Estimates for ideal, clean interfaces

cubic LaCd(110) covered by trigonal TiTe2(0001) by ML-estimated r2SCAN+rVV10 -> work of separation (WoS) 1.5 J/m²
orthorhombic ScGe(111) covered by tetragonal Sn(101) by ML-estimated r2SCAN+rVV10 -> work of separation (WoS) 1.3 J/m²
orthorhombic BaPd(010) covered by hexagonal NbN(10-12) by ML-estimated r2SCAN+rVV10 -> work of separation (WoS) 2 J/m²
stannite-type Cu2CdSnTe4(103) covered by tetragonal TiAl(110) by ML-estimated r2SCAN+rVV10 (remark: this method failed a lab check: work of separation) -> work of separation (WoS) 1.8 J/m²
Pbcn Mo2C(010) on Pm-3m PrHg(111) by ML-estimated r2SCAN+rVV10 -> work of separation (WoS) 3.2 J/m²
hexagonal YB2(10-11) covered by rhombohedral Zr3O(10-11) by ML-estimated r2SCAN+rVV10 -> work of separation (WoS) 2.8 J/m²
Zn(0001) deposited on Fe2P-type Pd2Si(11−21) by ML-estimated r2SCAN+rVV10 (remark: this method has passed no lab check, and failed one on pairs that react) -> interfacial cleavage energy 2 J/m²
orthorhombic Si2N2O(110) covered by cubic HfRu(100) by ML-estimated r2SCAN+rVV10 (remark: this method failed a lab check: work of separation) -> work of separation (WoS) 3 J/m²
Cmcm YGe3(010) on I41/a BaWO4(001) by ML-estimated r2SCAN+rVV10 (remark: this method failed a lab check: work of separation) -> work of separation (WoS) 1.2 J/m²
RuAl(110) on Nb2O5(111) (B-type pentoxide structure) by ML-estimated r2SCAN+rVV10 (remark: this method failed a lab check: a work of adhesion's change between two substrates) -> interfacial cleavage energy 1.4 J/m²
hexagonal WB2(0001) covered by orthorhombic Nb2C(100) by ML-estimated r2SCAN+rVV10 -> work of separation (WoS) 4.6 J/m²
orthorhombic AuSn4(010) covered by trigonal TiTe2(0001) by ML-estimated r2SCAN+rVV10 -> work of separation (WoS) 0.4 J/m²
Zn(0001) deposited on C49-type HfSi2(101) by ML-estimated r2SCAN+rVV10 (remark: this method has passed no lab check, and failed one on pairs that react) -> interfacial cleavage energy 1.8 J/m²
orthorhombic CdP2(100) covered by α-SeO2(100) by ML-estimated r2SCAN+rVV10 -> work of separation (WoS) 0.5 J/m²
cubic TiRu(100) covered by tetragonal Hf2Ge(112) by ML-estimated r2SCAN+rVV10 -> work of separation (WoS) 4.7 J/m²
Fm-3m Ag(100) on I4/mmm NbGa3(101) by ML-estimated r2SCAN+rVV10 -> work of separation (WoS) 2.2 J/m²
orthorhombic CoGe2(111) covered by monoclinic CoGe(100) by ML-estimated r2SCAN+rVV10 -> work of separation (WoS) 2.4 J/m²
tetragonal FePt(101) covered by cubic LaSb(100) by ML-estimated r2SCAN+rVV10 -> work of separation (WoS) 2.2 J/m²
tetragonal CuInSe2(110) covered by tetragonal Ba2CaWO6(112) by ML-estimated r2SCAN+rVV10 -> work of separation (WoS) 0.8 J/m²
I4/mmm NbGa3(112) on P63/mmc Cd(10-11) by ML-estimated r2SCAN+rVV10 -> work of separation (WoS) 1.8 J/m²
Fm-3m Al(111) on Fm-3m HfB12(110) by ML-estimated r2SCAN+rVV10 -> work of separation (WoS) 2.9 J/m²
trigonal Co2AlSi2(0001) covered by tetragonal Ti5Si4(001) by ML-estimated r2SCAN+rVV10 -> work of separation (WoS) 3.4 J/m²
cubic BaTe(100) covered by cubic TiW(100) [bcc (100)] by ML-estimated r2SCAN+rVV10 (remark: this method failed a lab check: work of separation) -> work of separation (WoS) 1 J/m²
L12 Ni3Si(100) covered by oP10-CrB4(100) by ML-estimated r2SCAN+rVV10 -> work of separation (WoS) 5.6 J/m²
R-3m PtTe(0001) on Fm-3m Pb(100) by ML-estimated r2SCAN+rVV10 -> work of separation (WoS) 0.8 J/m²
orthorhombic CrB(010) covered by hexagonal WC(10-11) by ML-estimated r2SCAN+rVV10 -> work of separation (WoS) 4.9 J/m²
rhombohedral NaYS2(0001) covered by orthorhombic PtGe(011) by ML-estimated r2SCAN+rVV10 (remark: this method failed a lab check: work of separation) -> work of separation (WoS) 0.5 J/m²
cubic V3Si(111) covered by cubic TiRu(111) by ML-estimated r2SCAN+rVV10 -> work of separation (WoS) 4.8 J/m²
cubic KBr(100) covered by tetragonal CoPt(101) by ML-estimated r2SCAN+rVV10 (remark: this method failed a lab check: work of separation) -> work of separation (WoS) 0.5 J/m²
scheelite ZrGeO4(112) covered by tetragonal YPO4(100) by ML-estimated r2SCAN+rVV10 -> work of separation (WoS) 2 J/m²
Ti(0001) deposited on CuAl2-type Ni2B(101) by ML-estimated r2SCAN+rVV10 (remark: this method has passed no lab check, and failed one on pairs that react) -> interfacial cleavage energy 5.3 J/m²
low-BaSi2O5(100) covered by B1 LaBi(100) by ML-estimated r2SCAN+rVV10 (remark: this method failed a lab check: work of separation) -> work of separation (WoS) 0.6 J/m²